Estimates for ideal, clean interfaces

Pnma GdAlO3(100) on Cmc21 Gd3GaO6(110)
functional: ML-r2SCAN+rVV10
work of separation: 1.99 J/m²

cubic HoHg(111)/cubic ErMg(111) stack
functional: ML-r2SCAN+rVV10
work of separation: 2.83 J/m²

tetragonal dizirconium silicide (101)/tetragonal indium(110) stack
functional: ML-r2SCAN+rVV10
work of separation: 2.37 J/m²

Pnma YScO3(100) on Fm-3m KF(100)
functional: ML-r2SCAN+rVV10
work of separation: 0.7 J/m²